Surrogate-model predictions

At the ML-predicted r2SCAN level, diffusing S interstitials [+2] in θ-Al2O3 shows an activation energy for migration of 0.73 eV.
According to ML-estimated HSE06, the Al_Mg-Fe_Mg pair in rock-salt MgO has a neutral binding energy of 1.04 eV.
At the ML-HSE06 level, the 1NN complex of an interstitial K atom with Ba on the Si sublattice in alpha-quartz SiO2 (P3221) shows a binding energy of the pair in charge state -1 of 2.76 eV.
According to surrogate r2SCAN, interstitially diffusing Sb, q = -1 in Y3Al5O12 (Ia-3d) (garnet) has a migration barrier of 0.7 eV.
At the ML-HSE06 level, a complex of aluminum substituting for silicon and lanthanum on the silicon site in β-Si3N4 (P63/m) shows a binding energy (positive if they attract) (Al_Si(0) + La_Si(0) → Al_Si–La_Si(0)) of 0.77 eV.
According to estimated HSE06, one Ga atom in place of a host N atom and substitutional K on the Al site on neighbouring sites in wurtzite AlN (P63mc) has a fixed-charge binding energy (q = +3) of 5.05 eV.
At the ML-HSE06 level, a nearest-neighbor pair of a missing Sr atom and Hf replacing a Sr atom in tetragonal SrTiO3 (remark: shallow levels aren't counted) shows a 0/-1 thermodynamic level below the CBM of 0.05 eV.
At the ML-HSE06 level, one P atom in place of a host O atom next to one Ti atom in place of a host Si atom in sinoite (Si2N2O) (remark: shallow levels aren't counted) shows a location of ε(+3/+2) above the valence band edge of 0.64 eV.
According to ML-HSE06, the nearest-neighbour pair of one Ti atom in place of a host W atom and Ta at a site normally held by W in bulk 2H-WS2 has an energy lowering upon pairing, Ta_W(-1) + Ti_W(-2) → Ta_W–Ti_W(-3) of -1.18 eV.
At the surrogate HSE06 level, the Lu_Hf-Na_i pair in monoclinic HfO2 (P21/c) shows a binding energy with the Fermi level at the host's own trapped hole's level of 0 eV.
According to ML-predicted HSE06, N on the O sublattice with Ta at a site normally held by Ti as its nearest neighbour in anatase TiO2 has a pair binding energy for a Fermi level at mid-gap of -0.52 eV.
According to ML-predicted HSE06, a vacant P site and Hf substituting for In on neighbouring sites in zinc-blende InP (remark: shallow levels aren't counted) has a +2/0 level relative to the VBM of 0.73 eV.
According to surrogate HSE06, the first-neighbour pair formed by an interstitial Ni atom and a single K atom replacing Ge in quartz-type GeO2 has a complex binding energy, K_Ge(-3) + Ni_i(0) → K_Ge–Ni_i(-3) of 1.08 eV.
According to ML-predicted r2SCAN, the +4 state of diffusing Mo interstitials in HfSiO4 (I41/amd) (zircon-type) has a migration barrier of 1.17 eV.
According to ML-predicted HSE06, Sc on the Ga sublattice and an extra Na atom between lattice sites on neighbouring sites in zinc-blende GaAs has a binding energy evaluated at mid-gap of 0.1 eV.
According to ML-estimated HSE06, N on C's site next to S on C's site in zinc-blende SiC has a binding energy of the complex formed via N_C(+1) + S_C(+2) + 2 e⁻ → N_C–S_C(+1) of -0.11 eV.